According to ML-hybrid DFT (HSE06), Ba3Pd2S (space group Pmmn, no. 59) has an estimated band-gap energy of 0.00 eV.

According to ML-PBE0, V2ZnSi3 (space group Aea2, no. 41) has an estimated band-gap energy of 0.10 eV.